| Crystal | Method | Remark | ρ [g/cc] |
|---|---|---|---|
| amorphous Ta0.64Ba0.36OxNy (N/(N+O) = 0.12) | ML-r²SCAN+rVV10 | a learned potential made the glass | 7.02 |
| Co11Ti31Zr58 glass | ML-r2SCAN meta-GGA | a learned potential made the glass | 6.20 |
| amorphous Hf33La27Si23Al17 oxynitride with 37% N | ML-r²SCAN+rVV10 | a learned potential made the glass | 6.35 |
| amorphous Sc2O3-HfO2 (47.3 mol% HfO2, balance Sc2O3) | ML-r²SCAN+rVV10 | a learned potential made the glass | 5.84 |
| Ca51La38Ti11 glass | ML-r2SCAN meta-GGA | a learned potential made the glass | 3.40 |
| Fe76Sc14W10 glass | ML-r2SCAN meta-GGA | a learned potential made the glass | 8.05 |
| amorphous Si0.52Al0.48OxNy (N/(N+O) = 0.12) | ML-r²SCAN+rVV10 | a learned potential made the glass | 2.72 |
| amorphous Li2O-doped HfO2 (22 mol% Li2O) | ML-r²SCAN+rVV10 | a learned potential made the glass | 7.89 |
| Co61Fe30Ta9 glass | ML-r2SCAN meta-GGA | a learned potential made the glass | 9.66 |
| amorphous As41Ge21S38 | ML-r²SCAN+rVV10 | a learned potential made the glass | 3.73 |
| amorphous Al0.64Y0.19La0.17OxNy (N/(N+O) = 0.37) | ML-r²SCAN+rVV10 | a learned potential made the glass | 4.26 |
| amorphous Ca17Ge32Te51 | ML-r²SCAN+rVV10 | a learned potential made the glass | 5.03 |
| Al24B19Fe57 glass | ML-r2SCAN meta-GGA | a learned potential made the glass | 5.98 |
| amorphous Al2O3-P2O5-B2O3-SiO2 (16.5 mol% SiO2, 14.7 mol% P2O5 and 11.9 mol% B2O3, balance Al2O3) | ML-r²SCAN+rVV10 | a learned potential made the glass | 2.72 |
| amorphous Al43Si31Hf26 oxide | ML-r²SCAN+rVV10 | a learned potential made the glass | 4.66 |
| amorphous Ge17Se61Si22 | ML-r²SCAN+rVV10 | a learned potential made the glass | 3.75 |